According to ML-r2SCAN, CaAl2 (Fd-3m) has an interband ε2 (1.25 eV) of 19.0. According to ML-r2SCAN+rVV10, CuNb2Se4 (P3m1) has an interband ε2 (1.25 eV) of 2.24. According to ML-r2SCAN, LiNi2Si (Fm-3m) has an interband ε2 (1.25 eV) of 8.4. At the ML-r2SCAN level, Nb4WSi3 (I4/mcm) shows an interband ε2 (1.25 eV) of 33.9. At the ML-r2SCAN level, Ag5Pd5Ga2 (C2/m) shows an interband ε2 (1.25 eV) of 19.5. At the ML-r2SCAN level, In5O2Te (P63/mmc) shows an interband ε2 (1.25 eV) of 24.4. According to ML-r2SCAN+rVV10, Zr3Fe2P10Ru5 (Amm2) has an interband ε2 (1.25 eV) of 23.5. At the ML-r2SCAN level, Ta3Nb3CrCoSnGe (Pmm2) shows an interband ε2 (1.25 eV) of 38.9.